Estimated by a model fitted to DFT

When Im-3m Cs(100) on I4/mmm ZrAl3(001) is calculated with ML-estimated r²SCAN+rVV10, the interfacial work of separation is 0.64 J/m^2.
We ran ML-estimated r²SCAN+rVV10 on cubic FeNi₃ (100)/tetragonal Ta₅Ge₃ (110) and found that its interfacial work of separation is 5.03 J/m^2.
We ran ML-estimated r²SCAN+rVV10 on Pt(111) on CoSi2(111) (fluorite structure) (remark: this method has passed no lab check, and failed one on pairs that react) and found that its interfacial work of separation is 4.4 J/m^2.
We ran ML-estimated r²SCAN+rVV10 on P6/mmm NbAu2(11-20) on C2/m CuAl(10-1) and found that its interfacial work of separation is 3.14 J/m^2.
We ran ML-estimated r²SCAN+rVV10 on cubic ScPdSb (110)/tetragonal Ca₄Sb₂O (001) and found that its interfacial work of separation is 0.94 J/m^2.
We ran ML-estimated r²SCAN+rVV10 on L12 ScRh₃ (110)/tetragonal CuGaS₂ (103) (remark: this method failed a lab check: work of separation) and found that its interfacial work of separation is 2.53 J/m^2.
When CoAl (110) in contact with YTaO₄ (−111) is calculated with ML-estimated r²SCAN+rVV10 (remark: this method failed a lab check: a work of adhesion's change between two substrates), the interfacial work of separation is 0.85 J/m^2.
When Fm-3m ZrN(100) on F-43m BN(100) is calculated with ML-estimated r²SCAN+rVV10 (remark: this method failed a lab check: work of separation), the interfacial work of separation is 2.66 J/m^2.
When Fm-3m Co2MnGe(111) on Pnma BaCl2(100) is calculated with ML-estimated r²SCAN+rVV10 (remark: this method failed a lab check: work of separation), the interfacial work of separation is 0.84 J/m^2.
We ran ML-estimated r²SCAN+rVV10 on γ′-Cu₃Al (100)/hexagonal AuSn (0001) and found that its interfacial work of separation is 2.39 J/m^2.
We ran ML-estimated r²SCAN+rVV10 on fcc Ag (100)/monoclinic TaSb₂ (20-1) and found that its interfacial work of separation is 1.55 J/m^2.
When tetragonal TaAs (103)/hexagonal FeSn (20-21) is calculated with ML-estimated r²SCAN+rVV10, the interfacial work of separation is 1.75 J/m^2.
When Pm-3m YbIn(111) on P63/mmc Nb4AlC3(0001) is calculated with ML-estimated r²SCAN+rVV10, the interfacial work of separation is 2.84 J/m^2.
We ran ML-estimated r²SCAN+rVV10 on Ca (001) in contact with SrVO₃ (110) (remark: this method has passed no lab check, and failed one on pairs that react) and found that its interfacial work of separation is 1.78 J/m^2.
When bcc W (110)/tetragonal Cu₂ZnGeSe₄ (101) is calculated with ML-estimated r²SCAN+rVV10 (remark: this method failed a lab check: work of separation), the interfacial work of separation is 2.72 J/m^2.
We ran ML-estimated r²SCAN+rVV10 on hexagonal ScB₂ (0001)/trigonal Sb₂Te (0001) and found that its interfacial work of separation is 1.96 J/m^2.
When orthorhombic FeP₂ (001)/monoclinic NiPS₃ (001) is calculated with ML-estimated r²SCAN+rVV10, the interfacial work of separation is 0.89 J/m^2.
When hexagonal Ti₂InN (0001)/trigonal CaMg₂As₂ (10-11) is calculated with ML-estimated r²SCAN+rVV10 (remark: this method failed a lab check: work of separation), the interfacial work of separation is 1.97 J/m^2.
When Pm-3m YbIn(110) on Fd-3m C(100) is calculated with ML-estimated r²SCAN+rVV10 (remark: this method failed a lab check: work of separation), the interfacial work of separation is 2.65 J/m^2.
We ran ML-estimated r²SCAN+rVV10 on bcc Na (110)/tetragonal Hf₃Ge₂ (100) and found that its interfacial work of separation is 1.05 J/m^2.
When monoclinic Nb₆C₅ (11-1)/hexagonal Mg (0001) is calculated with ML-estimated r²SCAN+rVV10, the interfacial work of separation is 2.58 J/m^2.
We ran ML-estimated r²SCAN+rVV10 on V (110) in contact with BaO-terminated BaTiO₃ (001) (remark: this method failed a lab check: a work of adhesion's change between two substrates) and found that its interfacial work of separation is 1.23 J/m^2.
We ran ML-estimated r²SCAN+rVV10 on CuAu (101) in contact with LaPO₄ (001) (remark: this method failed a lab check: a work of adhesion's change between two substrates) and found that its interfacial work of separation is 0.7 J/m^2.
When cubic Ir (111)/rhombohedral B (10-11) is calculated with ML-estimated r²SCAN+rVV10 (remark: this method failed a lab check: work of separation), the interfacial work of separation is 4.34 J/m^2.